Values estimated by a neural network for materials that may not exist (not simulated directly):

[ML-DD-RSH-CAM] AgBTeS (Cc), S vacancy (remark: further charges may be stable): acceptor ionization energy (0/-) = 1.27 eV